{"compound": "Sr6Li2Ca4YbBi2Sb6", "space_group": "R3", "method": "ML-r2SCAN+rVV10 shifted to the HSE06 gap", "optical birefringence at 589 nm": 0.121}
{"compound": "KLaW2O8", "space_group": "C2/m", "method": "an ML model of an independent-particle absorption spectrum (r2SCAN, shifted to HSE06's gap)", "optical birefringence at 589 nm": 0.061}
{"compound": "NiOCl3", "space_group": "P-1", "method": "ML-r2SCAN+U+rVV10 shifted to the HSE06 gap", "optical birefringence at 589 nm": 1.14}
{"compound": "AlBBeN₂O", "space_group": "R3m, rhombohedral", "method": "ML-r2SCAN shifted to the HSE06 gap", "optical birefringence at 589 nm": 0.069}
{"compound": "La₆S₁₂U", "space_group": "R3̄, rhombohedral", "method": "ML-r2SCAN+rVV10 shifted to the HSE06 gap", "optical birefringence at 589 nm": 0.048}
{"compound": "O₆Sr₂WZr", "space_group": "I4/mmm, tetragonal", "method": "ML-r2SCAN+U shifted to the HSE06 gap", "optical birefringence at 589 nm": 0.114}
{"compound": "ScGd(PO4)2", "space_group": "I-4m2", "method": "ML-r2SCAN shifted to the HSE06 gap", "optical birefringence at 589 nm": 0.076}
{"compound": "ErAlSb2O8", "space_group": "I-4", "method": "ML-r2SCAN shifted to the HSE06 gap", "optical birefringence at 589 nm": 0.040}